A fitted model's guesses for real and hypothetical materials

ML-r2SCAN+rVV10 predicts that the Zn–Mg antisite pair in ordered Mg$_{0.5}$Zn$_{0.5}$Se$_{0.25}$S$_{0.75}$ (P2$_1$/c) (charge: 0) has a formation energy of a close antisite pair of -0.07 eV.
ML-r2SCAN+rVV10 predicts that the S–H antisite pair in C$_{16}$H$_6$S$_6$ (C2/c) (charge: 0) has a formation energy of a close antisite pair of 1.02 eV.
ML-DFT (r2SCAN) gives the V–Pt antisite pair in VMoPt$_{14}$ (P4/mmm) (charge: 0) a formation energy of a close antisite pair of 0.33 eV.
ML-DFT (r2SCAN) gives the Mg–Pu antisite pair in Mg$_3$PuO$_6$ (R$\bar{3}$) (charge: 0) a formation energy of a close antisite pair of 2.76 eV.
ML-DFT (r2SCAN) predicts that the Ge–Zn antisite pair in SrZn$_2$Ge$_2$ (P4/nmm) (charge: 0) has a formation energy of a close antisite pair of 0.46 eV.
ML-r2SCAN+rVV10 gives the P–Sb antisite pair in SbP$_3$Se$_3$S$_3$ (P2$_1$) (charge: 0) a formation energy of a close antisite pair of 0.77 eV.
ML-DFT (r2SCAN) predicts that the Au–Mg antisite pair in Mg$_8$Pd$_2$Au (Immm) (charge: 0) has a formation energy of a close antisite pair of 0.82 eV.
ML-DFT (r2SCAN) predicts that the Zr–Sr antisite pair in SrZr$_6$Ru (C2/c) (charge: 0) has a formation energy of a close antisite pair of 1.16 eV.
ML-DFT (r2SCAN) predicts that the Tc–Fe antisite pair in Tc$_2$FeGe$_3$ (Cmmm) (charge: 0) has a formation energy of a close antisite pair of 0.37 eV.
ML-DFT (r2SCAN) predicts that the Tm–Cd antisite pair in Tm$_2$CdS$_4$ thiospinel (charge: 0) has a formation energy of a close antisite pair of 1.50 eV.
ML-DFT (r2SCAN) gives the Ba–Sb antisite pair in BaPd$_2$Sb$_2$ (P2$_1$/m) (charge: 0) a formation energy of a close antisite pair of 2.57 eV.
ML-DFT (r2SCAN) gives Lu and Ti on each other's sites in Lu2Ti2O7 (Fd-3m) (charge: 0) a formation energy of a close antisite pair of 1.72 eV.
ML-r2SCAN+rVV10 gives the Br–H antisite pair in PHBr$_4$ (P2$_1$/c) (charge: 0) a formation energy of a close antisite pair of 2.13 eV.
ML-r2SCAN+U predicts that the Be–Ni antisite pair in BeNi$_2$O$_4$ (I4$_1$/a) (charge: 0) has a formation energy of a close antisite pair of 0.94 eV.
ML-r2SCAN+U predicts that the Co–Na antisite pair in Na$_2$CoO$_4$ (I4/mmm) (charge: 0) has a formation energy of a close antisite pair of 2.68 eV.
ML-DFT (r2SCAN) predicts that the V–Sb antisite pair in VSb$_2$O$_5$ (C2/c) (charge: 0) has a formation energy of a close antisite pair of 2.52 eV.
ML-DFT (r2SCAN) predicts that the Y–Si antisite pair in Y$_5$Si$_3$ (I4/mcm) (charge: 0) has a formation energy of a close antisite pair of 3.80 eV.
ML-DFT (r2SCAN) predicts that Hg and Zr on each other's sites in Zr4Mn3ReHg4 (I4/mmm) (charge: 0) has a formation energy of a close antisite pair of 1.26 eV.
ML-DFT (r2SCAN) gives the Sn–U antisite pair in U$_3$Fe$_3$Sn$_4$ (P4bm) (charge: 0) a formation energy of a close antisite pair of 1.70 eV.
ML-DFT (r2SCAN) gives Rh and Pt on each other's sites in RhPd2Pt9 (P4/mmm) (charge: 0) a formation energy of a close antisite pair of -0.04 eV.
ML-DFT (r2SCAN) gives the Cd–Sr antisite pair in ordered Sr$_7$Cd$_{0.5}$Zn$_{0.5}$O$_8$ (P4/mmm) (charge: 0) a formation energy of a close antisite pair of -0.08 eV.
ML-DFT (r2SCAN) predicts that Sr and Nb on each other's sites in SrNb2O6 (P21/c) (charge: 0) has a formation energy of a close antisite pair of 4.34 eV.
ML-DFT (r2SCAN) gives the W–Ho antisite pair in HoWC$_2$ (Amm2) (charge: 0) a formation energy of a close antisite pair of 4.33 eV.
ML-DFT (r2SCAN) predicts that the In–Y antisite pair in YInF$_6$ (R$\bar{3}$) (charge: 0) has a formation energy of a close antisite pair of 0.70 eV.